Estimates, from a fitted model

Columns: ML-estimated mean atomic volume [Å³]; ML-estimated thermal conductivity k [W/(m K)]; ML-estimated shear modulus [GPa]
YbAl3Bi4O12, 13.0 2.02 54
In0.08Ga0.92Sb, 29 11.2 31.6
Mg(CoC)2, 10.1 23.7 84
B4V6Ni3O24, 11.4 3.55 48.4
KFeH8N4, 9.9 2.15 14.9
RbLi2VF6 (#225), 13.2 1.73 22.9
Cs5Nb2S4Cl9, 31 0.53 7.5
Ba2VS2ClO8, 15.8 1.58 23.2
Sc6Sb2Ru (#189), 22 2.98 41.4
Y(OCl3)2, 25 1.83 6.7
Y5Co2, 26 1.36 19.2
Fe3Se3H3W4O23, 12.7 1.87 27.9
HoMgO3, 11.4 5.1 86
Ge2H10Ta6O7 (#15), 9.7 9.0 42.8
V2CoH4Si4N2O6, 11.8 4.03 42.2
KNd2FeS4, 24 1.51 27.0